Surrogate-model predictions

surrogate HSE06 predicts that the first-neighbour pair formed by the Sn_Si substitutional defect and a single Sc atom replacing Si in silicon has a binding energy for E_F pinned at the conduction band's bottom of 0 eV.
ML-predicted HSE06 gives the Sc_B-Zn_B complex in bulk hexagonal BN an energy gain upon Sc_B(0) + Zn_B(0) → Sc_B–Zn_B(0) of 0.54 eV.
estimated HSE06 gives one Mo atom in place of a host Ge atom immediately neighbouring a single Al atom replacing Ge in α-quartz GeO2 (P3121) a fixed-charge binding energy for Al_Ge(-1) + Mo_Ge(+1) → Al_Ge–Mo_Ge(0) of 0.96 eV.
estimated r2SCAN gives substitutional O on the Ni sublattice diffusing with a Ni vacancy in NiSi2 (fluorite-type) an energy barrier for diffusion (excluding formation) of 2.87 eV.